Surrogate-model predictions

Calculations on the cubic Au(100)/rhombohedral AgScO2(01-12) interface with ML-estimated r2SCAN+rVV10 (remark: this method failed a lab check: work of separation) yield a work of separation of 1.08 J/m².
Calculations on P-6m2 ZrTe(10-11) on Fdd2 Au2O3(010) with ML-estimated r2SCAN+rVV10 (remark: this method failed a lab check: work of separation) yield a work of separation of 6.63 J/m².
Calculations on the hexagonal Re(0001)/orthorhombic BaAg2(011) interface with ML-estimated r2SCAN+rVV10 yield a work of separation of 2.16 J/m².
With ML-estimated r2SCAN+rVV10, we obtain for the cubic NiMnSb(111)/trigonal SrSb2O6(11-20) interface (remark: this method failed a lab check: work of separation) a work of separation of 3.14 J/m².
Calculations on the cubic CoAl(110)/tetragonal Bi2O2Se(103) interface with ML-estimated r2SCAN+rVV10 (remark: this method failed a lab check: work of separation) yield a work of separation of 1.55 J/m².
Calculations on the tetragonal Hf2Si(001)/hexagonal HfB2(10-11) interface with ML-estimated r2SCAN+rVV10 yield a work of separation of 4.63 J/m².
Calculations on the W(110)–HfO2(111) (baddeleyite structure) interface with ML-estimated r2SCAN+rVV10 (remark: this method failed a lab check: a work of adhesion's change between two substrates) yield a work of separation of 1.96 J/m².
With ML-estimated r2SCAN+rVV10, we obtain for Pm-3m LaMg(100) on Fm-3m TiN(100) a work of separation of 1.48 J/m².
Calculations on the cubic TbAs(100)/trigonal CaMg2Bi2(0001) interface with ML-estimated r2SCAN+rVV10 (remark: this method failed a lab check: work of separation) yield a work of separation of 0.9 J/m².
With ML-estimated r2SCAN+rVV10, we obtain for P4/mcc TaTe4(100) on Pm-3m ScPt3(110) a work of separation of 1.92 J/m².
Calculations on the cubic CoSi2(111)/trigonal BaMg2Bi2(0001) interface with ML-estimated r2SCAN+rVV10 (remark: this method failed a lab check: work of separation) yield a work of separation of 1.24 J/m².
Calculations on the cubic Ti3InN(100)/tetragonal ZrAl3(001) interface with ML-estimated r2SCAN+rVV10 yield a work of separation of 3.97 J/m².